# Neural-network predictions for known or invented materials

TmIn₃(100) [Pm3̄m] on BaTe₃(100) [P4̄2₁m] was studied in ML-r²SCAN+rVV10 with HSE06 band edges (remark: this method failed a lab check; 4f levels left out), where its electron injection barrier equals 0.66 eV.
TaN(100) [Fm3̄m] on Ag₃AsS₃(112̄0) [R3c] was studied in ML-r²SCAN+rVV10 with HSE06 band edges (remark: this method failed a lab check), where its electron injection barrier equals 0.76 eV.